Estimated by a model fitted to DFT

Calculations on diffusion of the Ca_{C}-Va_{C} complex in 4H-SiC (+2 charge state) with estimated DFT-HSE06 yield a migration barrier of 4.2 eV.